# Neural-network predictions for real and hypothetical materials (not simulated directly)

Y12Sc8Mn5Se9S6 (P4/mmm); ML-r2SCAN+rVV10; plasmonic quality −ε1/ε2 at 633 nm 0.08